Approximate values from a learned model for real and hypothetical materials

| crystal | symmetry | theory | remark | result |
|---|---|---|---|---|
| La4BSe3 | Cmmm | ML-r2SCAN | - | formation energy -1.75 eV per atom |
| ZnSe/In0.375Ga0.625As on In0.125Ga0.875P(001) | - | ML-HSE06 + spin-orbit coupling | this method failed a lab check | valence band step from In0.375Ga0.625As to ZnSe -1.08 eV |